CsSnAlO3 (Cmm2) by ML-DFT-r2SCAN → hole effective mass 2.06 m₀
Nb15Al3Sn2 (P-4m2) by ML-DFT-r2SCAN → modulus of rigidity 39.8 GPa
monoclinic Ag3Cu6V3Ce4Ba8O26 (C2/c) by ML-DFT-r2SCAN → bulk modulus K 102 GPa
Ta3Zr/Al2O3, interfacial oxygen 7 nm⁻² by ML-DFT-r2SCAN (remark: a learned potential made the glass) → work of separation W_sep without relaxation 2.20 J m-2
cubic SnIrRhMg (F-43m) by ML-DFT-r2SCAN → formation energy per atom -0.50 eV/atom
monoclinic Zn2Pd2Sc (C2/m), zinc–palladium anti-site defect pair, charge: 0 by ML-DFT-r2SCAN → formation energy of a close antisite pair 0.46 eV
orthorhombic BeCl2 (Ibam), iron at the beryllium position (Fe_Be) by ML-DFT-HSE06 (remark: further charges may be stable) → (+/0) CTL above the VBM 1.71 eV
a-Fe0.45Sc0.32Co0.23 by ML-DFT-r2SCAN (remark: a learned potential made the glass; the modulus is about 15% above a fully relaxed glass's) → Young's modulus of elasticity 96 GPa
Ti5Al2C3(0001) [R-3m] contact on AgCuS(001) [Cmcm] by ML-r2SCAN+rVV10 with HSE06 band edges (remark: this method failed a lab check) → barrier height Φ_Bn 0.58 eV
orthorhombic CdNi4Nd (Cmmm) by ML-DFT-r2SCAN → modulus of rigidity 56 GPa
orthorhombic VBaSe4 (Pna2_1), vanadium–barium anti-site defect pair, charge: 0 by ML-DFT-r2SCAN → formation energy of a close antisite pair 3.27 eV
cubic Cs3AsS4 (I-43m) by ML-r2SCAN+rVV10 (remark: without LO-TO splitting) → ω_max(Γ) 403 cm⁻¹
ML WSi2N4 on a W(111) electrode by ML-r2SCAN+rVV10 with HSE06 band edges (remark: this method failed a lab check) → barrier height Φ_Bn 0.41 eV
ML MoSSe (Se side down) on a Ta2Se electrode by ML-r2SCAN+rVV10 → ideal work of separation (unrelaxed) 0.34 J m-2
glassy Ag₂₆Ge₄As₁₃Se₅₇ (at.%) by ML-r2SCAN+rVV10 (remark: a learned potential made the glass) → per-atom formation energy -0.05 eV/atom
monoclinic C8H13NO2 (10-1) (P2_1) by ML-DFT-r2SCAN → ionization potential 5.56 eV
orthorhombic ZrTiO4 (Cmmm), neutral oxygen vacancy (V_O), under oxygen-rich conditions by ML-DFT-r2SCAN → E_f 5.82 eV
Ba3Ni6V2O8(AsO4)4 (P1) by ML-r2SCAN+U → formation energy per atom -1.99 eV/atom
monoclinic AlCuSeS (Cc) by ML-DFT-r2SCAN → average linear thermal expansion coefficient at 300 K 8.5 10⁻⁶/K
amorphous Ge79La21 oxynitride with 59% N by ML-r2SCAN+rVV10 (remark: a learned potential made the glass) → density 5.27 g cm⁻³
BaSnO3(100) [Pm-3m]/MoTe2(0001) [P6_3/mmc] heterojunction by ML-r2SCAN+rVV10 with HSE06 band edges → VBO (BaSnO3 relative to MoTe2) -1.29 eV
orthorhombic Ge5Si3S16 (Cmmm) by ML-G0W0 with spin-orbit coupling → estimated bandgap 3.45 eV
Sc2GaB3Mo (R-3m) by ML-DFT (LDA) → bulk modulus K 165 GPa
rhombohedral Bi2Ge3Se6 (R-3m) by ML-DFT-r2SCAN → average linear thermal expansion coefficient at 300 K 20.4 10⁻⁶/K